Surrogate-model predictions

HfO2 in Pca21, B_Hf-K_i complex; estimated HSE06; energy gain upon B_Hf(+1) + K_i(+1) → B_Hf–K_i(+2): 1.08 eV
4H-SiC, substitutional Cl on the Si site as a nearest neighbour of In at a site normally held by C; ML-estimated HSE06; association energy for Cl_Si(+2) + In_C(+1) → Cl_Si–In_C(+3): 1.83 eV